Estimates for ideal, clean interfaces

We ran ML-estimated r2SCAN+rVV10 on a film of L12 NbRh₃(100) on tetragonal Zr₂Ni(211) and found that its work of separation (WoS) is 5.05 J m-2.
We ran ML-estimated r2SCAN+rVV10 on a film of hexagonal Pd₂Ge(10-10) on cubic LaRh₂(100) and found that its work of separation (WoS) is 3.17 J m-2.
We ran ML-estimated r2SCAN+rVV10 on a film of cubic Ir(110) on scheelite-type CaZnF₄(101) (remark: this method failed a lab check: work of separation) and found that its work of separation (WoS) is 1.17 J m-2.
We ran ML-estimated r2SCAN+rVV10 on Pm-3m PdCu3(110) on Cmcm Fe3Al2Si4(010) and found that its work of separation (WoS) is 4.02 J m-2.
When a film of olivine-type BeAl₂O₄(100) on cubic GaP(100) is calculated with ML-estimated r2SCAN+rVV10, the work of separation (WoS) is 1.87 J m-2.
When a film of hexagonal close-packed Lu(0001) on cubic InP(110) is calculated with ML-estimated r2SCAN+rVV10 (remark: this method failed a lab check: work of separation), the work of separation (WoS) is 2.44 J m-2.
We ran ML-estimated r2SCAN+rVV10 on a film of B2 SmRh(110) on tetragonal V₈N(100) and found that its work of separation (WoS) is 3.76 J m-2.
When P21212 Pd7Se4(100) on I4/mcm Nb5Si3(100) is calculated with ML-estimated r2SCAN+rVV10, the work of separation (WoS) is 4.15 J m-2.
We ran ML-estimated r2SCAN+rVV10 on CuPd(110) on YF3(111) (β-YF3 structure) (remark: this method failed a lab check: a work of adhesion's change between two substrates) and found that its interfacial cleavage energy is 0.59 J m-2.
We ran ML-estimated r2SCAN+rVV10 on a film of TiSi₂(001) (Cmcm) on trigonal Ti₂O(01-11) and found that its work of separation (WoS) is 3.25 J m-2.
We ran ML-estimated r2SCAN+rVV10 on CuZn(110) on Sr-ended SrHfO3(010) (orthorhombic perovskite structure) (remark: this method failed a lab check: a work of adhesion's change between two substrates) and found that its interfacial cleavage energy is 1.05 J m-2.
We ran ML-estimated r2SCAN+rVV10 on a film of rhombohedral Bi(01-12) on hexagonal Tc(10-11) and found that its work of separation (WoS) is 2.7 J m-2.